1. V2Os3Al [P-3m1], (10-11) surface: ML-DFT-r2SCAN work function Φ 4.4 eV
2. GdGaO3(110) on SiGe(110): ML-r2SCAN+rVV10 with HSE06 band edges (remark: 4f levels left out) VBO (GdGaO3 relative to SiGe) -4.1 eV
3. Na3Ba2USe6 [Cmmm]: ML-r2SCAN+rVV10 ΔH_f -1.7 eV atom⁻¹
4. Co [Fm-3m], dilute C solute: ML-DFT-r2SCAN solution energy E_sol (elemental solute reference) 2.1 eV
5. Ba3Sb2P4 (01-1) surface [P-1], from the bulk band edges: ML-DFT-HSE06 ionization energy 3.7 eV
6. Cu2ZrO3 [Cmc21], temperature: 300: ML-DFT-r2SCAN κ_L (avg., isotopically pure, 300 K, r2SCAN-BTE) 2.1 W/(m·K)
7. palladium [Fm-3m], isolated Cr solute atom: ML-DFT-r2SCAN solution energy E_sol (elemental solute reference) -0.7 eV
8. Ba2Ag2NpS5 [C2/m]: ML-DFT-r2SCAN CBM effective mass 8 m_0